Surrogate-model predictions

Calculations on Fm-3m Co(100) on C2/c CaGa4O7(110) with ML-predicted r2SCAN+rVV10 (remark: this method failed a lab check: work of separation) yield a work of interfacial separation of 1.65 J/m².
Calculations on a film of NiB (010) on HoTl (100) with ML-predicted r2SCAN+rVV10 yield a work of interfacial separation of 3.15 J/m².
With ML-predicted r2SCAN+rVV10, we obtain for P63/mmc Zr2InN(0001) on R-3 MnTiO3(0001) (remark: this method failed a lab check: work of separation) a work of interfacial separation of 2.86 J/m².
Calculations on Pm-3m HfRu(111) on P4/mmm NbRu(110) with ML-predicted r2SCAN+rVV10 yield a work of interfacial separation of 4.66 J/m².
Calculations on P63mc CdSe(0001)B on Pnma ThSe2(001) with ML-predicted r2SCAN+rVV10 yield a work of interfacial separation of 0.98 J/m².
Calculations on P4/mmm CoPt(100) on Ibam Ti6Ge5(110) with ML-predicted r2SCAN+rVV10 yield a work of interfacial separation of 4.37 J/m².
Calculations on Sn (100) on a Si-ended La2SiO5 (010) (X1 oxyorthosilicate type) substrate with ML-predicted r2SCAN+rVV10 (remark: this method failed a lab check: a work of adhesion's change between two substrates) yield a work of separation (WoS) of 0.47 J/m².
With ML-predicted r2SCAN+rVV10, we obtain for a film of PbTe (110) on Si (100) a work of interfacial separation of 1.24 J/m².